Estimated by a model fitted to DFT

Q: What does estimated HSE06 give for the iron-phosphorus pair (Fe_i–P_Si) in Si?
A: The Eb for (P_Si-Fe_i)⁺² from P_Si⁺¹ + Fe_i⁺¹ (positive = bound) is -0.47 eV.

Q: What does estimated HSE06 give for As on O's site next to Sr on Hf's site in monoclinic HfO2 (P21/c)?
A: The Eb for (As_O-Sr_Hf)⁻² from As_O⁰ + Sr_Hf⁻² (positive = bound) is 0.47 eV.

Q: What does ML-HSE06 give for Sb on Sr's site next to Si on O's site in tetragonal SrTiO3 (I4/mcm)?
A: The Eb for (Sb_Sr-Si_O)⁺⁵ from Sb_Sr⁺¹ + Si_O⁺⁴ (positive = bound) is 0.98 eV.

Q: What does ML-predicted HSE06 give for the phosphorus-lithium pair (P_O–Li_Al) in sapphire (Al2O3)?
A: The Eb for neutral defects (positive = bound) is 4.67 eV.

Q: What does ML-estimated HSE06 give for the magnesium-boron pair (Mg_Si–B_Si) in 4H-SiC?
A: The Eb for (B_Si-Mg_Si)⁻³ from B_Si⁻¹ + Mg_Si⁻² (positive = bound) is -0.86 eV.

Task: estimate the ML-estimated HSE06 result for the chromium-strontium pair (Cr_i–Sr_Ge) in rutile GeO2 (P4_2/mnm, #136).
Answer: Eb for (Sr_Ge-Cr_i)⁰ from Sr_Ge⁻² + Cr_i⁺² (positive = bound) 2.22 eV

Task: estimate the surrogate HSE06 result for the fluorine-yttrium pair (F_i–Y_Hf) in ordered Hf0.5Zr0.5O2 (Pc, #7) (an ordered alloy).
Answer: Eb for (Y_Hf-F_i)⁰ from Y_Hf⁻¹ + F_i⁺¹ (positive = bound) 0.95 eV

Task: estimate the surrogate HSE06 result for a substitutional Zn impurity at the B site next to H in an interstitial position in h-BN (P63/mmc).
Answer: Eb for EF = Ev + Eg/2 (positive = bound) 2.56 eV

Task: estimate the ML-predicted HSE06 result for the cobalt-beryllium pair (Co_i–Be_Si) in zincblende Si0.5Ge0.5 (an ordered alloy).
Answer: Eb for p-type limit, EF = Ev (positive = bound) 0.95 eV

Task: estimate the ML-HSE06 result for the fluorine-titanium pair (F_i–Ti_Ga) in β-Ga2O3.
Answer: Eb for Fermi level at the host's own trapped hole's level (positive = bound) -0.09 eV

Task: estimate the ML-HSE06 result for the beryllium-arsenic pair (Be_Mo–As_Mo) in molybdenite (MoS2) (P6_3/mmc, #194).
Answer: Eb for (As_Mo-Be_Mo)⁻³ from As_Mo⁻¹ + Be_Mo⁻² (positive = bound) -0.32 eV

Task: estimate the ML-HSE06 result for the silicon-molybdenum pair (Si_Al–Mo_La) in rhombohedral LaAlO3 (R-3c, #167).
Answer: Eb for neutral defects (positive = bound) 0.88 eV

Q: What does ML-predicted HSE06 give for the gallium-arsenic pair (Ga_i–As_Ga) in GaN?
A: The Eb for EF = Ev + Eg/2 (positive = bound) is -0.61 eV.

Task: estimate the ML-estimated HSE06 result for the tellurium-chlorine pair (Te_O–Cl_O) in ZnO.
Answer: Eb for neutral defects (positive = bound) 0.01 eV

Task: estimate the estimated HSE06 result for the zinc-manganese pair (Zn_Ga–Mn_Ga) in GaAs.
Answer: Eb for neutral defects (positive = bound) 0.42 eV

Task: estimate the ML-predicted HSE06 result for the titanium-oxygen pair (Ti_Ga–O_As) in CuAu-type In0.5Ga0.5As (an ordered alloy).
Answer: Eb for p-type limit, EF = Ev (positive = bound) -0.13 eV